| compound | symmetry | method | elastic constant (C66) [GPa] |
|---|---|---|---|
| Mg4NbV3F16 | C2/m | ML-r2SCAN+U | 28.2 |
| Ba7Ca3 | Amm2 | ML-r2SCAN meta-GGA | 7.7 |
| HfTa2NiPt2Al3 | Amm2 | ML-r2SCAN meta-GGA | 119.7 |
| Zr5Fe4Ru | P4/mmm | ML-r2SCAN meta-GGA | 50.0 |
| Sr2AgPd4Ti3 | P-4m2 | ML-r2SCAN meta-GGA | 29.3 |
| Ba5NiGa2 | I4/mcm | ML-r2SCAN meta-GGA | 8.6 |
| V4Ru5In | C2/m | ML-r2SCAN meta-GGA | 111.9 |
| GeO(SeO4) | C2/c | ML-r2SCAN meta-GGA | 39.1 |
| DyMgAg | Pnma | ML-r2SCAN meta-GGA | 30.1 |
| Y3Al2MoIr2Zn | Amm2 | ML-r2SCAN meta-GGA | 64.0 |
| Mo5NiIr4 | P4/mmm | ML-r2SCAN meta-GGA | 104.6 |
| Gd(OH)2Cl | P21/m | ML-r2SCAN meta-GGA | 39.5 |